ML-HSE06+SOC gives an In0.0625Al0.4375Ga0.5N/AlGaN (Al fraction 0.5625) heterostructure (substrate: GaN(10−10)) (remark: this method failed a lab check) a conduction-band offset (Al0.5625Ga0.4375N minus In0.0625Al0.4375Ga0.5N) of 0.30 eV.
ML-r²SCAN gives amorphous 81.7SiO2·14.2Sc2O3·4.1Al2O3 (remark: a learned potential made the glass) a predicted E_g (with band tails) of 4.37 eV.
ML-DD-RSH-CAM predicts that O vacancy in SrSi(BO3)2 in Ibam (remark: further charges may be stable) has a transition level ε(0/-1) measured from the VBM of 8.47 eV.
ML-r²SCAN predicts that YBeCH in P63mc has a predicted band gap of 0.76 eV.
an ML model of the study of a defect (r²SCAN, against HSE06's band edges, with one trapped carrier's self-interaction removed) gives Y on the Sc site (YSc) in Rb3ScO3 in C2/m (remark: further charges may be stable) a defect formation energy at mid-gap under the most favorable growth conditions of 0.10 eV.
ML-r²SCAN gives the (210) Ge3Al2N surface in P4132 a WF of 4.41 eV.
ML-r²SCAN+rVV10 with HSE06 band edges predicts that I4/mmm Mn3Ga(112) on top of Pm-3m BaZrO3(100) (remark: this method failed a lab check) has a barrier height Φ_Bn of 1.33 eV.
ML-r²SCAN predicts that the (105) ScAg8Zn4 surface in I4/mmm has a meta-GGA (r2SCAN) adsorption energy for *N of -0.87 eV.